Machine-learned estimates follow: all values approximate what the named method would give, and none is a calculation or measurement. Some random noise has been added.

The ML-predicted HSE06 number for the pair binding strength (energy by which the neutral pair lies below its separate neutral constituents) of the first-neighbour pair formed by a single Pd interstitial and Zn at a site normally held by Si in SiGe is about 2.03 eV.
Method: ML-predicted HSE06; property: complex binding energy (sum of the two neutral formation energies minus that of the neutral pair); structure: a single W interstitial with Zn on the Ge sublattice as its nearest neighbour in SiGe; value: 1.6 eV.
For reference, the ML-predicted HSE06 pair binding strength (energy by which the neutral pair lies below its separate neutral constituents) for a single W interstitial directly beside an interstitial F atom in Ge is 0.6 eV.
In the case of a complex of one vacancy and three C and one Te on adjoining lattice sites in germanium, the vacancy-dopant cluster binding energy (amount by which the neutral cluster lies below all its isolated neutral parts) from ML-predicted HSE06 is about 3.17 eV.
In the ML-predicted HSE06 description of the AlIn3V complex in silicon (remark: all defects neutral), the total binding energy is 6.4 eV.
With exchange and correlation described by ML-predicted HSE06, the interstitial trapping energy for the defect in silicon made by adding an interstitial Cl atom to a vacancy whose nearest neighbours include two As (remark: all defects neutral) is about 4.0 eV.
For a system consisting of an extra Pd atom between lattice sites immediately neighbouring a single Co interstitial in germanium (remark: all defects neutral), the ML-predicted HSE06 pairwise binding energy is 0.3 eV.
The short answer is that the ML-predicted HSE06 total vacancy-dopant binding energy for the Se3AsV complex in Si (remark: all defects neutral) is 9.52 eV.
The ML-predicted HSE06 functional places the defect binding energy (pair and separate parts all uncharged, positive means bound) for an extra Zn atom between lattice sites directly beside C at an interstitial site in Si (Fd-3m) at 1.8 eV.
